crystal, space group, theory, conduction-band effective mass [m₀]
sodium neodymium selenide (NaNdSe₂), No. 166, ML-r2SCAN+rVV10, 0.49
LiUIn₂PbS₇, No. 1, ML-r2SCAN+rVV10, 9.0
potassium dysprosium magnesium selenide (KDyMgSe₃), No. 13, ML-r2SCAN+rVV10, 0.62
BiW₂Se₃SBr₂Cl, No. 2, ML-DFT (r2SCAN), 0.70